# Surrogate-model predictions for materials that may not exist (not simulated directly)

When the (10-1) surface of LiSnI3 (space group P21/m) is calculated with ML-r2SCAN+rVV10, the ionization energy is 6.0 eV.
When Co5 Rh1 Y6 (100) (space group Cmmm, orthorhombic) is calculated with ML-r2SCAN, the adsorption energy of H2O by r2SCAN is -0.9 eV.
We ran ML-r2SCAN on Bi4 Sc6 Te3 (space group Cmm2, orthorhombic) and found that its estimated band gap is 0.0 eV.
When Ag2 Nb1 O3 (001) (space group Pma2, orthorhombic) is calculated with ML-r2SCAN+rVV10, the work function is 4.6 eV.
When Ba1 Cs1 Se4 Ta1 (space group P2₁/m, monoclinic) is calculated with ML-r2SCAN, the electronic permittivity by r2SCAN is 4.5.
When Bi1 S2 Tl1 (100) (space group C2/m, monoclinic) is calculated with ML-r2SCAN+rVV10, the surface energy is 0.3 J/m2.
When Cd2V2O7 (space group Fd-3m) is calculated with ML-r2SCAN, the mean electron mass is 0.8 m_e.
We ran ML-r2SCAN+rVV10 on the LuRh₂(110)/TiC(100) interface (remark: this method failed a lab check) and found that its work of separation is 3.2 J/m².
We ran ML-PBEsol on O1 Se3 Y4 (space group Cmmm, orthorhombic) and found that its bulk modulus is 92 GPa.
When Ag3 Bi1 Se13 Sn7 (space group Cmcm, orthorhombic) is calculated with ML-HSE06, the estimated band gap is 0.0 eV.
We ran ML-r2SCAN on O3 Rb1 Sb1 (001) (space group C2/m, monoclinic) and found that its ionization energy is 3.7 eV.
We ran ML-r2SCAN on Co5 Cu6 (001) (space group C2/c, monoclinic) and found that its surface energy is 1.8 J/m2.